crystal & functional & remark & result \\
\hline
amorphous SiO2/HfO2 with an oxide layer of 75% C and 25% Ga & ML-r²SCAN & a learned potential made the glass; this method failed a lab check; the HfO2 is largely crystalline & gate threshold voltage shift -0.369 V \\
a-Nb0.78Y0.12La0.1O2.28 & ML-r²SCAN & a learned potential made the glass & static relative permittivity εr 22.8 \\